Estimates for ideal, clean interfaces

P63/mmc PdTe(10-10) on Pm-3m ScF3(110) | estimated r2SCAN+rVV10 (remark: this method failed a lab check: work of separation) | work of separation 0.33 J/m²
cubic Ag2O(100) on orthorhombic PtO2(100) | estimated r2SCAN+rVV10 | work of separation 2.3 J/m²
cubic HoHg(100) on trigonal Ta2C(0001) | estimated r2SCAN+rVV10 | work of separation 3.35 J/m²
trigonal V6C5(0001) on cubic ZnTe(111)A | estimated r2SCAN+rVV10 (remark: this method failed a lab check: work of separation) | work of separation 1.49 J/m²
tetragonal NbGa3(101) on cubic Li2Se(111) | estimated r2SCAN+rVV10 (remark: this method failed a lab check: work of separation) | work of separation 0.81 J/m²
cubic Li(110) on tetragonal HfSiO4(110) | estimated r2SCAN+rVV10 (remark: this method failed a lab check: work of separation) | work of separation 1.38 J/m²
hexagonal Ti(10-10) on hexagonal LiPd(0001) | estimated r2SCAN+rVV10 | work of separation 4.2 J/m²
P63/mmc NiSb(0001) on R-3m Bi(0001) | estimated r2SCAN+rVV10 | work of separation 1.48 J/m²
cubic Al(100) on tetragonal Hf3Si2(110) | estimated r2SCAN+rVV10 | work of separation 3.54 J/m²
Cmcm ZrSi2(021) on R-3m KSmS2(0001) | estimated r2SCAN+rVV10 (remark: this method failed a lab check: work of separation) | work of separation 0.3 J/m²
cubic LuMg(110) on cubic Nb(110) | estimated r2SCAN+rVV10 | work of separation 3 J/m²
orthorhombic IrSi(101) on tetragonal CdAs2(100) | estimated r2SCAN+rVV10 (remark: this method failed a lab check: work of separation) | work of separation 1.43 J/m²
cubic Li(100) on tetragonal MnPt(001) | estimated r2SCAN+rVV10 | work of separation 2.79 J/m²
P63/mmc V2AlC(0001) on R-3 In6WO12(0001) | estimated r2SCAN+rVV10 (remark: this method failed a lab check: work of separation) | work of separation 3.33 J/m²
hexagonal NiAs(10-11) on orthorhombic AlInN2(100) [wurtzite (11-20)] | estimated r2SCAN+rVV10 (remark: this method failed a lab check: work of separation) | work of separation 2.05 J/m²
trigonal GeO2(10-10) on trigonal Ba5Ta4O15(0001) | estimated r2SCAN+rVV10 | work of separation 0.41 J/m²